Rough figures, taken from calculations and perturbed at random

w-AlN, nearest-neighbour configuration of the Zr-on-Al substitution and C at a site normally held by N by approximate HSE06 → +3/+1 charge-state transition energy above the VBM -0.29 eV